1. a-Ge0.32Sn0.26Se0.22Te0.2: ML-r2SCAN+rVV10 (remark: a learned potential made the glass) density 5.53 g/cm3
2. amorphous silicon scandium calcium oxynitride (Sc/(Si+Sc+Ca) = 0.31, Ca/(Si+Sc+Ca) = 0.11, N/(N+O) = 0.81): ML-r2SCAN with HSE06's shift (remark: a learned potential made the glass; this method failed a lab check) estimated optical band gap (Tauc) 3.91 eV
3. Sr7NbGe5N13 (P21/m): ML-r²SCAN E_form -0.86 eV atom⁻¹
4. orthorhombic Ba3Ti2O7 (Fmm2), Si dopant on a Ti site: ML-DD-RSH-CAM (remark: further charges may be stable) charge-state transition level (0/1+) referenced to the VBM 1.46 eV
5. hexagonal HfY7 (P-6m2), (10-10) facet: ML-r²SCAN surface energy per unit area 1.09 J/m^2
6. tetragonal Pb2RhOsO6 (P4/mmm): ML-r²SCAN intraband plasma frequency 2.95 eV
7. tetragonal Mg2Ni4C (P4mm): ML-r²SCAN intraband plasma frequency 2.63 eV
8. Ta2C2S (P-3m1): ML-r²SCAN low-frequency dielectric constant 32.9
9. a-S0.68Te0.15Sb0.12Ga0.05: ML-r2SCAN+D3 (remark: a learned potential made the glass) ΔE_form -0.06 eV atom⁻¹
10. In0.375Ga0.625As0.875Sb0.125/Zn0.6875Mg0.3125S0.3125Se0.6875, (001) orientation, at the in-plane lattice constant of InP: ML-HSE06 + SOC (remark: this method failed a lab check) valence-band offset (first layer minus the second layer) 1.30 eV
11. tetragonal Cs3InS4 (P43212): ML-r2SCAN+rVV10 estimated band gap E_g 2.54 eV
12. monolayer MoS2 on Ni(111): ML-r2SCAN+rVV10 with HSE06 band edges (remark: this method failed a lab check) n-type SBH 0.77 eV
13. trigonal RaSr2Te3 (P-3m1): ML-r2SCAN+rVV10, quasi-harmonic to first order mean linear thermal expansion coefficient at room temperature from r2SCAN 13.4 10⁻⁶/K
14. Co(0001) on B-ended VB2(0001) (aluminium diboride structure): ML-r2SCAN+rVV10 (remark: this method failed a lab check) work of separation W_sep 4.49 J/m^2
15. In0.6875Ga0.3125As0.625Sb0.375/In0.5Al0.5As0.75Sb0.25 on GaSb(001): ML-HSE06 + SOC (remark: this method failed a lab check) conduction-band offset (second layer minus the first layer) 0.47 eV
16. tetragonal Mg2ScAl4Ni3Rh2 (P4/nmm), (111) facet: ML-r²SCAN workfunction 4.01 eV
17. cubic Y3Ni6Zn2 (Im-3m), (100) facet: ML-PBEsol workfunction 3.41 eV
18. amorphous S84Al16 oxynitride with 11% N: ML-HSE06 (remark: a learned potential made the glass) estimated E_g including tail states 4.86 eV
19. a-Ta0.94Y0.06Ox: ML-r2SCAN with HSE06's shift (remark: a learned potential made the glass; this method failed a lab check) estimated optical band gap (Tauc) 4.68 eV
20. tetragonal Zn2ZrTiO6 (P4mm): ML-PBE0 low-frequency dielectric constant 27.7
21. monoclinic lanthanum gallate (P21/m), O vacancy hopping, ion charge: -2, path: the easiest: ML-HSE06 on a learned potential's paths activation barrier for hopping 0.53 eV
22. a-Ta0.78Ba0.22Ox: ML-r2SCAN+rVV10 (remark: a learned potential made the glass) Young's modulus E 73 GPa
23. orthorhombic niobium digermanide (Cmcm), neutral vacant Nb site, Nb-rich chemical potentials: ML-r²SCAN E_f 2.45 eV
24. Be3As2 (P-4m2): ML-r²SCAN E_form -0.15 eV atom⁻¹
25. rock salt-structured TaN(110)–Nb(110) interface: ML-r2SCAN+rVV10 (remark: this method failed a lab check) work of separation W_sep 4.41 J/m^2
26. AlSc2NpO8 (Cmmm): ML-r2SCAN+U effective mass of holes 2.12 m0
27. β-AlGaO3/β-Al0.75In0.25GaO3, (001) orientation, at the in-plane lattice constant of β-In0.5Ga1.5O3: an ML model of a dielectric-dependent hybrid + SOC (remark: this method failed a lab check) valence-band offset (first layer minus the second layer) -0.03 eV
28. Y4SbTe3 (I4/mmm): ML-r2SCAN+rVV10 intraband plasma frequency 4.70 eV
29. orthorhombic NaBe4N3 (Cmcm): ML-r2SCAN+rVV10 shear modulus 103 GPa
30. LaCdO (P4/nmm): ML-r2SCAN, quasi-harmonic to first order mean linear thermal expansion coefficient at room temperature from r2SCAN 14.4 10⁻⁶/K
31. monoclinic CsTi(C2O4)2·5H2O (P21/m): ML-PBEsol+U low-frequency dielectric constant 6.10
32. monoclinic BaSrSiS4 (P2/c): ML-r2SCAN and r2SCAN+rVV10 ε_∞ 4.46